Surrogate-model predictions

Task: estimate the ML-estimated r2SCAN+rVV10 result for the In(001)/Sn(110) interface.
Answer: work of separation W_sep 1.01 J/m²

Q: What does ML-estimated r2SCAN+rVV10 give for the LaH2(111)/Ti2N(110) interface?
A: The work of separation W_sep is 2.02 J/m².

Task: estimate the ML-estimated r2SCAN+rVV10 result for the SiTe2(01-11)/Na2S5(011) interface (remark: this method failed a lab check: work of separation).
Answer: work of separation W_sep 0.25 J/m²

Q: What does ML-estimated r2SCAN+rVV10 give for the ZrIr3(100)/Mo(110) interface?
A: The work of separation W_sep is 5.94 J/m².

Task: estimate the ML-estimated r2SCAN+rVV10 result for the CaPtO3(010)/RbBr(100) interface.
Answer: work of separation W_sep 1.12 J/m²

Task: estimate the ML-estimated r2SCAN+rVV10 result for the SnO(001)/LiF(100) interface.
Answer: work of separation W_sep 0.22 J/m²

Task: estimate the ML-estimated r2SCAN+rVV10 result for Pm-3m ThTe(110) on R3m InSe(0001) (remark: this method failed a lab check: work of separation).
Answer: work of separation W_sep 0.68 J/m²

Task: estimate the ML-estimated r2SCAN+rVV10 result for F-43m ScAuSn(110) on P21/m Bi2In4S9(001).
Answer: work of separation W_sep 1.54 J/m²

Task: estimate the ML-estimated r2SCAN+rVV10 result for the PtGe(001)/Hf(0001) interface.
Answer: work of separation W_sep 3.85 J/m²

Q: What does ML-estimated r2SCAN+rVV10 give for the TiSi2(001) [Fddd]/ZrSi2(021) interface?
A: The work of separation W_sep is 2.58 J/m².

Q: What does ML-estimated r2SCAN+rVV10 give for the CoGe(001)/hexagonal GaN(11-20) interface (remark: this method failed a lab check: work of separation)?
A: The work of separation W_sep is 2.29 J/m².

Q: What does ML-estimated r2SCAN+rVV10 give for the Pd3Te2(010)/Ge(110) interface (remark: this method failed a lab check: work of separation)?
A: The work of separation W_sep is 1.83 J/m².

Task: estimate the ML-estimated r2SCAN+rVV10 result for the Bi4Se3(0001)/ZrS2(0001) interface (remark: this method failed a lab check: work of separation).
Answer: work of separation W_sep 0.35 J/m²

Task: estimate the ML-estimated r2SCAN+rVV10 result for the Re(10-10)/HfW2(110) interface.
Answer: work of separation W_sep 5.54 J/m²

Task: estimate the ML-estimated r2SCAN+rVV10 result for the PdGa(100)/Mo3Al2C(100) interface.
Answer: work of separation W_sep 3.17 J/m²

Q: What does ML-estimated r2SCAN+rVV10 give for the Ta2C(01-11)/IrGe(001) interface?
A: The work of separation W_sep is 3.63 J/m².